Estimates from a network trained on simulations for materials that may not exist:

Au4PSb3 in Pm-3m by ML-r²SCAN → C12 62 GPa